Machine-learning estimates, not calculations

* ZrTe$_3$ (001) (P2$_1$/m)/HfS$_2$ (0001) (P$\bar{3}$m1) interface: estimated r2SCAN+rVV10 (remark: this method failed a lab check: work of separation) interface separation energy 0.26 J m-2
* Hf$_5$Al$_3$N (10$\bar{1}$0) (P6$_3$/mcm)/SrHfO$_3$ (001) (Pnma) interface: estimated r2SCAN+rVV10 (remark: this method failed a lab check: work of separation) interface separation energy 1.81 J m-2
* Mg (10$\bar{1}$1) (P6$_3$/mmc)/NiS (10$\bar{1}$1) (R3m) interface: estimated r2SCAN+rVV10 interface separation energy 1.95 J m-2
* NbN (100) (Fm$\bar{3}$m)/ZnSe$_2$ (100) (Pa$\bar{3}$) interface: estimated r2SCAN+rVV10 (remark: this method failed a lab check: work of separation) interface separation energy 1.43 J m-2
* Ag$_2$F (10$\bar{1}$0) (P$\bar{3}$m1)/Ge (110) (Fd$\bar{3}$m) interface: estimated r2SCAN+rVV10 (remark: this method failed a lab check: work of separation) interface separation energy 1.79 J m-2